Machine-learning estimates, not calculations

Task: estimate the surrogate r2SCAN+rVV10 result for indium phosphide (110)/CaIn$_{2}$P$_{2}$(10$\bar{1}$0).
Answer: interfacial work of separation 0.89 J m-2

Task: estimate the surrogate r2SCAN+rVV10 result for P63mc CdSe(10-10) on Pm-3m BaSnO3(100).
Answer: interfacial work of separation 0.93 J m-2

Q: What does surrogate r2SCAN+rVV10 give for P-3m1 Ta2C(0001) on Pnma Cr3C2(101)?
A: The interfacial work of separation is 5.21 J m-2.

Q: What does surrogate r2SCAN+rVV10 give for R-3c InBO3(10-14) on R-3 ZnTiO3(10-14)?
A: The interfacial work of separation is 1.48 J m-2.

Task: estimate the surrogate r2SCAN+rVV10 result for chrome carbide (001)/ThGe(100).
Answer: interfacial work of separation 3.15 J m-2

Task: estimate the surrogate r2SCAN+rVV10 result for trinickel silicide (110)/NbIr$_{3}$(110).
Answer: interfacial work of separation 5.58 J m-2

Q: What does surrogate r2SCAN+rVV10 give for diyttrium carbide (10$\bar{1}$4)/trivanadium silicide (100)?
A: The interfacial work of separation is 2.6 J m-2.

Q: What does surrogate r2SCAN+rVV10 give for Hf(0001) on CoSi2(110) (fluorite structure) (remark: this method has passed no lab check, and failed one on pairs that react)?
A: The interfacial work of separation is 4.47 J m-2.

Task: estimate the surrogate r2SCAN+rVV10 result for tungsten carbide (10$\bar{1}$0)/rhodium monotelluride (10$\bar{1}$0).
Answer: interfacial work of separation 2.16 J m-2

Q: What does surrogate r2SCAN+rVV10 give for Fm-3m Co2MnAl(111) on R-3m RbHoS2(0001) (remark: this method failed a lab check: work of separation)?
A: The interfacial work of separation is 0.4 J m-2.

Q: What does surrogate r2SCAN+rVV10 give for PtIn$_{2}$(110)/gallium selenide (0001) [P6$_{3}$/mmc] (remark: this method failed a lab check: work of separation)?
A: The interfacial work of separation is 0.36 J m-2.

Q: What does surrogate r2SCAN+rVV10 give for lithium(110)/hafnium diboride (10$\bar{1}$1)?
A: The interfacial work of separation is 2.25 J m-2.

Q: What does surrogate r2SCAN+rVV10 give for ScPt$_{3}$(111)/Ti$_{3}$AlN(100)?
A: The interfacial work of separation is 3.93 J m-2.

Q: What does surrogate r2SCAN+rVV10 give for Pbcn Mo2C(101) on I4/mmm Th2N2Te(101) (remark: this method failed a lab check: work of separation)?
A: The interfacial work of separation is 2.21 J m-2.

Task: estimate the surrogate r2SCAN+rVV10 result for tin selenide (100) [Pnma]/beryllium selenide (110).
Answer: interfacial work of separation 0.28 J m-2

Task: estimate the surrogate r2SCAN+rVV10 result for ZrRu(100)/SrZrN$_{2}$(10$\bar{1}$4) (remark: this method failed a lab check: work of separation).
Answer: interfacial work of separation 2.02 J m-2

Task: estimate the surrogate r2SCAN+rVV10 result for ditungsten boride (101)/TbMg(110).
Answer: interfacial work of separation 3.36 J m-2

Q: What does surrogate r2SCAN+rVV10 give for platinum(001) on a B-terminated ditantalum boride (001) substrate (remark: this method has passed no lab check, and failed one on pairs that react)?
A: The interfacial work of separation is 5.28 J m-2.

Q: What does surrogate r2SCAN+rVV10 give for Pm-3m YbIn(110) on Ia-3 Lu2O3(110) (remark: this method failed a lab check: work of separation)?
A: The interfacial work of separation is 2.05 J m-2.

Task: estimate the surrogate r2SCAN+rVV10 result for Pnma PdSi(111) on Im-3m W(100).
Answer: interfacial work of separation 4.97 J m-2

Q: What does surrogate r2SCAN+rVV10 give for Pnma HfSi(001) on I4/mmm TaNi2(110)?
A: The interfacial work of separation is 3.7 J m-2.

Task: estimate the surrogate r2SCAN+rVV10 result for cobalt monosilicide (100)/boron oxide (01$\bar{1}$1) (remark: this method failed a lab check: work of separation).
Answer: interfacial work of separation 0.34 J m-2

Q: What does surrogate r2SCAN+rVV10 give for Nb$_{2}$AlC(0001)/Co$_{2}$Al$_{9}$(101)?
A: The interfacial work of separation is 4.36 J m-2.

Q: What does surrogate r2SCAN+rVV10 give for magnesium diboride (0001)/zinc selenide (110) (remark: this method failed a lab check: work of separation)?
A: The interfacial work of separation is 1.18 J m-2.

Task: estimate the surrogate r2SCAN+rVV10 result for P-3m1 La2O3(0001) on P213 OsSi(100).
Answer: interfacial work of separation 1.95 J m-2

Q: What does surrogate r2SCAN+rVV10 give for Pd$_{3}$S(110)/PtIn$_{2}$(110)?
A: The interfacial work of separation is 2.51 J m-2.

Q: What does surrogate r2SCAN+rVV10 give for CaMg$_{2}$Bi$_{2}$(10$\bar{1}$1)/Sr$_{3}$P$_{4}$(010)?
A: The interfacial work of separation is 0.6 J m-2.

Task: estimate the surrogate r2SCAN+rVV10 result for cobalt(0001) on an iridium oxide (110) substrate (remark: this method has passed no lab check, and failed one on pairs that react).
Answer: interfacial work of separation 2.96 J m-2

Task: estimate the surrogate r2SCAN+rVV10 result for IrGe$_{4}$(0001)/Hf$_{2}$N$_{2}$S(0001) (remark: this method failed a lab check: work of separation).
Answer: interfacial work of separation 1.74 J m-2

Q: What does surrogate r2SCAN+rVV10 give for palladium diantimonide (100)/copper(II) sulfide (0001)?
A: The interfacial work of separation is 0.97 J m-2.

Q: What does surrogate r2SCAN+rVV10 give for PaAs$_{2}$(001)/TmIn$_{3}$(100)?
A: The interfacial work of separation is 1.47 J m-2.

Task: estimate the surrogate r2SCAN+rVV10 result for lutetium pyrosilicate (110)/boron phosphide (110).
Answer: interfacial work of separation 0.78 J m-2